# Predictions of a model fitted to DFT for known or invented materials (not simulated directly)

[ML-r2SCAN+rVV10] LaGeTe3 (P21/m): solar absorptance αs (opaque) = 61 %
[ML-DFT-r2SCAN] MnAg2Zr8 (C2/m): solar absorptance αs (opaque) = 38 %
[ML-DFT-r2SCAN] Ta6O13 (C2/m): solar absorptance αs (opaque) = 69 %
[ML-DFT-r2SCAN] Ni2SbO2Se2 (Cmcm): solar absorptance αs (opaque) = 56 %
[ML-DFT-r2SCAN] Pr3Ag2SnSb5Pd11 (Pm): solar absorptance αs (opaque) = 44 %
[ML-DFT-r2SCAN] NiRhTaTe2 (Pnma): solar absorptance αs (opaque) = 54 %
[ML-DFT-r2SCAN] V4Mn3Co (P4/mmm): solar absorptance αs (opaque) = 43 %
[ML-DFT-r2SCAN] TbRuCu5 (P4/mmm): solar absorptance αs (opaque) = 40 %
[ML-DFT-r2SCAN] NiPdGe (Pnma): solar absorptance αs (opaque) = 43 %
[ML-r2SCAN+rVV10] Al2In14SiGe7Se8 (P63/mmc): solar absorptance αs (opaque) = 60 %
[ML-DFT-r2SCAN] Hf6NbZn (P4/mmm): solar absorptance αs (opaque) = 37 %
[ML-DFT-r2SCAN] RhSnSc (P21/c): solar absorptance αs (opaque) = 48 %
[ML-DFT-r2SCAN] La4Mg12Sn3Sb3 (P-62m): solar absorptance αs (opaque) = 48 %
[ML-DFT-r2SCAN] Ba2HfZn3Al4 (P-4m2): solar absorptance αs (opaque) = 42 %
[ML-DFT-r2SCAN] BaY2Mo (P4/mmm): solar absorptance αs (opaque) = 44 %
[ML-DFT-r2SCAN] Mn4Zn8Cu3AgO16 (I-42m): solar absorptance αs (opaque) = 83 %
[ML-DFT-r2SCAN] SrMoNiP2 (I-4m2): solar absorptance αs (opaque) = 55 %
[ML-DFT-r2SCAN] Li10Ag2Pt3Au5 (I-4): solar absorptance αs (opaque) = 31 %
[ML-DFT-r2SCAN] TiNi9Ge2 (P-3m1): solar absorptance αs (opaque) = 36 %
[ML-DFT-r2SCAN] Rh7Ge3B2 (P42/mnm): solar absorptance αs (opaque) = 44 %
[ML-DFT-r2SCAN] Ba4Mg10In9 (I-4): solar absorptance αs (opaque) = 37 %
[ML-DFT-r2SCAN] Na2Li4Rh9Se6 (P-4m2): solar absorptance αs (opaque) = 46 %
[ML-DFT-r2SCAN] SnGePt6 (P-6): solar absorptance αs (opaque) = 42 %
[ML-DFT-r2SCAN] LaCo4Sb6 (I-42m): solar absorptance αs (opaque) = 49 %